Surrogate-model predictions (not calculations).

B4H4Cl6Mo2N2 [P21/c, no. 14] / ML-r2SCAN+rVV10 shifted to the HSE06 gap / efficiency of an ideal solar cell 0.5 μm thick by direct absorption: 3 %
RuAc3O7 [Pm, no. 6] / ML-r2SCAN shifted to the HSE06 gap / efficiency of an ideal solar cell 0.5 μm thick by direct absorption: 12 %
RbAgIn2Br8 [I-4] / ML-r2SCAN+rVV10 shifted to the HSE06 gap / efficiency of an ideal solar cell 0.5 μm thick by direct absorption: 1 %
YAs3Se6 [P21/m] / ML-r2SCAN+rVV10 shifted to the HSE06 gap / efficiency of an ideal solar cell 0.5 μm thick by direct absorption: 24 %
CoNa4SO6 [P2/c, no. 13] / ML-r2SCAN+U shifted to the HSE06 gap / efficiency of an ideal solar cell 0.5 μm thick by direct absorption: 0 %
Na3Ba5K2Br15 [Imm2, no. 44] / ML-r2SCAN shifted to the HSE06 gap / efficiency of an ideal solar cell 0.5 μm thick by direct absorption: 0 %
AgC3N2H6Se [P-1, no. 2] / ML-r2SCAN+rVV10 shifted to the HSE06 gap / efficiency of an ideal solar cell 0.5 μm thick by direct absorption: 0 %
GeSiON2 [P21, no. 4] / ML-r2SCAN shifted to the HSE06 gap / efficiency of an ideal solar cell 0.5 μm thick by direct absorption: 0 %
LaAgCl4 [P-42c, no. 112] / ML-r2SCAN+rVV10 shifted to the HSE06 gap / efficiency of an ideal solar cell 0.5 μm thick by direct absorption: 0 %
C14H6La4O7 [P21, no. 4] / ML-r2SCAN+rVV10 shifted to the HSE06 gap / efficiency of an ideal solar cell 0.5 μm thick by direct absorption: 2 %
PdP2O6 [C2, no. 5] / ML-r2SCAN+rVV10 shifted to the HSE06 gap / efficiency of an ideal solar cell 0.5 μm thick by direct absorption: 0 %
Mg5Al5VO12 [P4/nbm] / ML-r2SCAN+U shifted to the HSE06 gap / efficiency of an ideal solar cell 0.5 μm thick by direct absorption: 4 %
CuTh3Li24PoSe19 [P1, no. 1] / ML-r2SCAN shifted to the HSE06 gap / efficiency of an ideal solar cell 0.5 μm thick by direct absorption: 11 %
IrAlPdSiTe2 [P21/c, no. 14] / ML-r2SCAN+rVV10 shifted to the HSE06 gap / efficiency of an ideal solar cell 0.5 μm thick by direct absorption: 15 %
Pb3As2O8 [C2/c, no. 15] / ML-r2SCAN shifted to the HSE06 gap+SOC / efficiency of an ideal solar cell 0.5 μm thick by direct absorption: 0 %
SrLa2CoO6 [P-4m2] / ML-r2SCAN+U shifted to the HSE06 gap / efficiency of an ideal solar cell 0.5 μm thick by direct absorption: 8 %
Al2InP [I-42d] / ML-r2SCAN+rVV10 shifted to the HSE06 gap / efficiency of an ideal solar cell 0.5 μm thick by direct absorption: 14 %
ZnB2Te3Se [P1, no. 1] / ML-r2SCAN+rVV10 shifted to the HSE06 gap / efficiency of an ideal solar cell 0.5 μm thick by direct absorption: 11 %
Cu2Mo4H8Rh8N4O13 [R3m, no. 160] / ML-r2SCAN+rVV10 shifted to the HSE06 gap / efficiency of an ideal solar cell 0.5 μm thick by direct absorption: 19 %
GeAs2O7 [P1, no. 1] / ML-r2SCAN+rVV10 shifted to the HSE06 gap / efficiency of an ideal solar cell 0.5 μm thick by direct absorption: 0 %
Mg14ZnNiO16 [P4/mmm] / ML-r2SCAN+U shifted to the HSE06 gap / efficiency of an ideal solar cell 0.5 μm thick by direct absorption: 0 %
Ti2NaSbO6 [R3, no. 146] / ML-r2SCAN shifted to the HSE06 gap / efficiency of an ideal solar cell 0.5 μm thick by direct absorption: 1 %
Bi2AcRb3Se6 [C2/m, no. 12] / ML-r2SCAN shifted to the HSE06 gap+SOC / efficiency of an ideal solar cell 0.5 μm thick by direct absorption: 18 %
AlCd2BiO6 [P21/c, no. 14] / ML-r2SCAN shifted to the HSE06 gap / efficiency of an ideal solar cell 0.5 μm thick by direct absorption: 14 %